Cl6LaSnTl (P-31c) by ML-r2SCAN+rVV10 => energy offset between the first and second valence bands 0.112 eV
Au2BiPd7 (I4/mmm) by ML-r²SCAN => N(EF) with SOC 0.509 per eV per atom
HInO2 (I41/amd), neutral H vacancy (V_H), H-rich by ML-r²SCAN => formation energy without structural relaxation 3.00 eV
AlTiTaN4 (P2/m) by ML-r²SCAN => magnetic moment 0.000 μB/atom